Estimated by a model fitted to DFT

Task: estimate the ML-predicted r2SCAN+rVV10 result for Cmmm BiTi8O7(010) on Cmcm CaAg(111).
Answer: work per unit area to separate the interface into two free surfaces 1.49 J/m^2

Q: What does ML-predicted r2SCAN+rVV10 give for P63/mmc Sr(10-11) on Pm-3m SmRh(110)?
A: The work per unit area to separate the interface into two free surfaces is 1.57 J/m^2.

Q: What does ML-predicted r2SCAN+rVV10 give for YSi (111) grown on In (001)?
A: The work per unit area to separate the interface into two free surfaces is 1.4 J/m^2.

Task: estimate the ML-predicted r2SCAN+rVV10 result for Cmcm CaAg(010) on I4/mmm TiAl3(001).
Answer: work per unit area to separate the interface into two free surfaces 1.86 J/m^2